Throughout this document, values are a machine-learned model's estimates of what the named functional would produce, not calculations or measurements. Some random noise has been added.

The ML-predicted HSE06 value of the neutral-interstitial binding energy for interstitial Cl held at the B4V cluster in silicon is about 5.25 eV.
The ML-predicted HSE06 data give the pair binding energy for substitutional Mn on the Si site in the first coordination shell of Ta occupying one Si site in SiGe, ordered as zinc blende (the real alloy is random) (remark: all defects neutral) as about 1.56 eV.
The ML-predicted HSE06 result for the pair binding energy (energy of the isolated neutral defects minus that of the neutral pair) of germanium containing Co at an interstitial site and Sr occupying one Ge site as nearest neighbours is 1.89 eV.
Here the association energy (energy released on pairing, with all species neutral) for a defect pair in SiGe with the Mg-on-Ge substitution next to Li at a site normally held by Si is given by ML-predicted HSE06 as about 2.0 eV.
For interstitial Mn trapped by a vacancy whose nearest neighbours include two B in Ge (Fd-3m), the neutral-interstitial binding energy at the ML-predicted HSE06 level of theory is 4.0 eV.
Evaluating the pair stabilization energy (energy saved by combining two neutral defects into a neutral complex) for a pair of adjacent defects in SiGe comprising one Ba atom in place of a host Si atom and the Zr-on-Si substitution with ML-predicted HSE06 gives about 1.3 eV.
Entry for the nearest-neighbour configuration of Se on the Ge sublattice and one Fe atom in an interstitial position in SiGe (F-43m): ML-predicted HSE06 neutral complex binding energy = 0.81 eV.
When H at an interstitial site attached to the dopant-decorated vacancy BeV in Si is treated with ML-predicted HSE06, the interstitial trapping energy (energy before capture minus energy after, neutral charge states throughout) is about 2.3 eV.
Estimated neutral-pair binding energy for Ag at a site normally held by Si and the S interstitial side by side in SiGe (F-43m) (ML-predicted HSE06): 0.96 eV.
With the ML-predicted HSE06 functional, the total binding energy (neutral cluster relative to all its separate neutral parts, positive if bound) for the vacancy-dopant cluster BBi3V in Ge (Fd-3m) works out to 5.18 eV.
Turning to Y on a host lattice site and a single Hf interstitial on neighbouring sites in silicon, the ML-predicted HSE06 neutral-state binding energy amounts to 2.4 eV.
With the ML-predicted HSE06 functional, the defect-pair binding energy for W at a site normally held by Ge paired with the S_i defect at nearest-neighbour distance in SiGe (remark: all defects neutral) works out to 1.5 eV.
The binding energy for Cu at a site normally held by Si directly beside one Fe atom in an interstitial position in silicon (remark: all defects neutral), according to ML-predicted HSE06, is about 2.10 eV.
The predicted pair stabilization energy (energy saved by combining two neutral defects into a neutral complex) for a complex of Cr at a site normally held by Ge and Pt at an interstitial site at nearest-neighbour separation in germanium, using ML-predicted HSE06, is 1.49 eV.
The association energy (energy released on pairing, with all species neutral) that ML-predicted HSE06 assigns to the V_Ge defect in the first coordination shell of substitutional In on the Ge site in SiGe (F-43m) is 2.2 eV.
Q: What is the ML-predicted HSE06 neutral complex binding energy for one Ga atom in place of a host Si atom with the vanadium-on-Si substitution as its nearest neighbour in SiGe, ordered as zinc blende (the real alloy is random)? A: 0.94 eV.
Estimated defect-pair binding energy for a defect pair in SiGe, ordered as zinc blende (the real alloy is random) with Nb occupying one Si site next to one Ru atom in an interstitial position (remark: all defects neutral) (ML-predicted HSE06): about 1.3 eV.
Within the ML-predicted HSE06 approximation, the pair binding energy (neutral charge states, negative if unbound) for the first-neighbour pair formed by substitutional Al on the Ge site and Ta substituting for Ge in SiGe (F-43m) takes the value 1.2 eV.
